Approximate values: calculated results with some random noise added.

Applied to the PbHf0.75Ti0.25O3/PbSnO3 interface on KTaO3(001) (remark: this method failed a lab check: barrier for electrons), approximate dielectric-dependent hybrid + spin-orbit coupling gives the CBM of the second layer relative to the first layer as -0.4 eV.
Question: For the In0.6875Al0.3125As0.125Sb0.875/InAlSb (In fraction 0.25) interface on In0.5Al0.5Sb(001), what is the CBM of the second layer relative to the first layer in approximate HSE06 + spin-orbit coupling? Answer: about 0.6 eV.
Our approximate HSE06 + spin-orbit coupling estimate of the CBM of the second layer relative to the first layer for the AlGaP (Al fraction 0.5625)/AlAsP (P fraction 0.875) interface on AlAs0.125P0.875(001) is -0.13 eV.
Density functional theory with approximate HSE06 + spin-orbit coupling puts the CBM of the second layer relative to the first layer for Ge/ZnS0.375Se0.3125Te0.3125 on GaAs(110) (remark: this method failed a lab check: barrier for electrons) at 0.2 eV.
Note on InAs0.625P0.375/In0.8125Al0.1875As0.9375P0.0625 on InAs(001): CBM of the second layer relative to the first layer with approximate HSE06 + spin-orbit coupling is about 0.28 eV.
Method: approximate HSE06 + spin-orbit coupling; property: CBM of the second layer relative to the first layer; structure: the GaAs/Al0.75Ga0.25As0.75P0.25 interface on GaAs(001); value: -0.2 eV.
For the AlP/InGaP (In fraction 0.75) interface on GaAs(001), the CBM of the second layer relative to the first layer expected from approximate HSE06 + spin-orbit coupling is about 0.1 eV.
In the approximate HSE06 + spin-orbit coupling description of the InAlP (In fraction 0.875)/InP interface on InP(110), the CBM of the second layer relative to the first layer is about 0.2 eV.
For the CBM of the second layer relative to the first layer of the AlSb/In0.25Ga0.75As0.0625Sb0.9375 interface on AlSb(001), approximate HSE06 + spin-orbit coupling yields about -0.61 eV.
